# A fitted model's guesses (not simulated directly)

tetragonal HfZrPt2V2Ga2 [P-4m2, tetragonal] was studied in ML-r2SCAN, where its permittivity at 633 nm (ε2) equals 22.4.
Within ML-r2SCAN, tetragonal Ce2Zr6Al8FeRu5 [I-42m, tetragonal] is found to have a reflectance (550 nm) of 51.7 %.